Surrogate-model predictions

- wurtzite aluminum nitride, diffusion of Al-site Sr via Al vacancies, net charge -4: ML-HSE06 migration barrier 2.92 eV